Estimates from a network trained on simulations (not first-principles results):

crystal, space group, system, functional, remark, result
Cu2ZnGeTe3S, No. 8, Mg substitutional on Zn (Mg_Zn), ML-r2SCAN+rVV10 with HSE06 band edges, further charges may be stable, (+/0) charge transition level above the VBM 0.01 eV
Cr(110)/NaCl(110) interface, -, -, ML-r2SCAN+rVV10 with HSE06 band edges, -, E_c − E_F at the interface 1.68 eV